## monoclinic PrRuSi2 (#11)
ML-r²SCAN results
400–700 nm absorption cross section per volume of a sphere in water in the small-particle limit: 13.0 μm²/μm³

## hexagonal CdThMo3O12 (#176)
ML-r²SCAN results
minimum lattice thermal conductivity: 0.755 W/(m·K)

## cubic Pd3Fe5 (#229)
ML-r²SCAN results
Young's modulus (Y): 140 GPa

## Pd3Sb (I4/mmm)
ML-r²SCAN results
reflectivity for light of wavelength 450 nm: 56.8 %